These calculated values have been blurred a little, so none is exact.

The value we adopt for the approximate r2SCAN E_rel (lowest found at r = 4.04 Å, q = -2, zero at the nearest pair) of the N_O-Y_Hf complex in HfSiO4 (I4_1/amd, No. 141) is about -0.22 eV.
Method: approximate r2SCAN; property: Gibbs free energy of grain boundary segregation; structure: tantalum containing dissolved niobium at 900 kelvin; value: -0.16 eV.
In the approximate r2SCAN description of Be substituting for Ge or Si at the Si0.75Ge0.25/Si(001) heterointerface (1.69×10¹⁴ per cm²) (remark: the alloy is an ordered stand-in), the energy of the substitutional solute in the first atomic layer on the Si side, relative to the primary interface site is 0.24 eV.
Checked the approximate r2SCAN bulk-to-interface segregation energy ΔE_seg (GaN bulk reference) for the copper interstitial at the interface between In0.25Ga0.75N and the GaN(0001) substrate (2.85×10¹⁴ per cm²) and got about -0.46 eV.
In approximate r2SCAN+rVV10 with HSE06 band edges, the valence band offset ΔE_v (positive if lower in AgBr) associated with Fd-3m MgAl2O4(100) on Fm-3m AgBr(100) is about -2.05 eV.
Question: For C substituting for Ge or Si at the Si/Si0.75Ge0.25(001) interface (1.66×10¹⁴ per cm²) (remark: the alloy is an ordered stand-in), what is the bulk-to-interface segregation energy ΔE_seg (Si0.75Ge0.25 bulk reference) in approximate r2SCAN? Answer: about -0.04 eV.
Estimated conduction band offset ΔE_c (positive if lower in ZrOS) for a tetragonal PrOI(001)/cubic ZrOS(100) junction (remark: 4f levels left out) (approximate r2SCAN+rVV10 with HSE06 band edges): about -1.5 eV.
Property: metastable (+4/+5) level's depth below the conduction band minimum; system: Mg on Hf's site next to N on O's site in HfO2 (Pca21) (remark: the host may rearrange around Mg_Hf–N_O(+5); Mg_Hf–N_O(+5) may not be converged); approximate HSE06 value: 4.84 eV.
Modelling the junction between InAs0.625Sb0.375 and GaSb, coherently strained to (001)-oriented Al0.1875Ga0.8125Sb (remark: a layer has next to no gap) with approximate HSE06 with spin–orbit coupling, one finds that the valence band offset ΔE_v (positive if lower in GaSb) is 0.0 eV.
The valence band offset ΔE_v (positive if lower in MgAl2O4) for a tetragonal ZrO2(001)/cubic MgAl2O4(100) junction, according to approximate r2SCAN+rVV10 with HSE06 band edges, is 0.94 eV.
According to approximate HSE06, the E_m (3D) for interstitial K diffusion in cuprite Cu2O (q = +1) equals about 0.57 eV.
The entry for Si in Ag at 550 K records the approximate r2SCAN strongest segregation energy as about -0.63 eV.
Approximate HSE06 predicts the pairing energy (neutral defects, > 0 is attractive) for the B_Si-Co_i complex in diamond cubic Si to be 1.47 eV.
When a Σ9(221) coincidence-site-lattice boundary in molybdenum hosting oxygen in interstitial cavity no. 1 is treated with approximate r2SCAN, the segregation energy normalised per defect is about -2.73 eV.
